Machine-learning estimates, not calculations

When P63/mcm Y5Ge3(0001) on Im-3m Ta(110) is calculated with ML-r²SCAN+rVV10, the work of separation is 3 J/m².

We ran ML-r²SCAN+rVV10 on PtCoO2(01-12)/SrSn(001) and found that its work of separation is 1.6 J/m².

We ran ML-r²SCAN+rVV10 on Pmmn Cu3Sn(100) on Cmcm LaRh(111) and found that its work of separation is 2 J/m².

We ran ML-r²SCAN+rVV10 on Fm-3m Al(100) on I-4 Cu2ZnGeTe4(100) (remark: this method failed a lab check: work of separation) and found that its work of separation is 0.9 J/m².

We ran ML-r²SCAN+rVV10 on I41md NbAs(001) on I4/mcm Fe2B(101) and found that its work of separation is 4.7 J/m².

We ran ML-r²SCAN+rVV10 on NbB2(0001)/Co2FeGa(111) and found that its work of separation is 5.3 J/m².

We ran ML-r²SCAN+rVV10 on HfMo2(111)/Ti3AlC2(0001) and found that its work of separation is 5.3 J/m².

When a Cu(111)/Mo-ended A15-type Mo3Si(110) stack is calculated with ML-r²SCAN+rVV10 (remark: this method has passed no lab check, and failed one on pairs that react), the work of separation is 4.1 J/m².